compound & space group & system & theory & remark & result \\
\hline
rhombohedral Zn$_{9}$Nb$_{4}$Rb$_{2}$Sb (02$\bar{2}$1) surface & No. 146 & - & ML-r2SCAN+rVV10 & - & work function 3.18 eV \\
Ti$_{0.54}$Si$_{0.28}$Al$_{0.18}$O$_{1.91}$ glass & - & - & ML-r2SCAN & a learned potential made the glass & form. energy -2.97 eV per atom \\
monoclinic HgAg$_{4}$P$_{12}$ & No. 14 & - & ML-r2SCAN & - & hole mass 0.68 m_0 \\
NbCoCuIn & Cm & - & ML-r2SCAN & - & formation energy -0.03 eV per atom \\
tetragonal Ta$_{2}$O & No. 129 & V$_{O}^{0}$, O-rich chemical potentials & ML-r2SCAN+rVV10 & - & E$_{f}$ 4.79 eV \\
YZn$_{12}$/SiGe (110) Schottky junction & - & - & ML-r2SCAN & - & interfacial energy σ 0.85 J m⁻² \\
amorphous Si59H41 at 1.817 g/cm³ & - & - & ML-r2SCAN+rVV10 & a learned potential made the glass & energy of formation from the elements 0.19 eV per atom \\
Pm-3m RuAl(100) on P21212 Pd7Se4(010) & - & - & ML-r2SCAN+rVV10 & this method failed a lab check & work of separation W$_{sep}$ 3.90 J m⁻² \\
monoclinic Sc$_{8}$Ge$_{3}$Te$_{4}$Se & No. 8 & - & ML-r2SCAN+rVV10 & - & formation energy -1.31 eV per atom \\
Cr5Sb6Ru4Se15O10 & P-6m2 & - & ML-r2SCAN & - & modulus of rigidity 34.9 GPa \\
BaSnP3Pd4Au3 & Pmm2 & (122) surface & ML-RPBE & - & RPBE E$_{ad}$(OH) -0.40 eV \\
interface of In$_{x}$Ga$_{1-x}$As (x = 0.875) with AlSb, coherently strained to (110)-oriented InAs & - & - & ML-HSE06 with spin–orbit coupling & this method failed a lab check & band offset VBM(In$_{0.875}$Ga$_{0.125}$As) − VBM(AlSb) -0.25 eV \\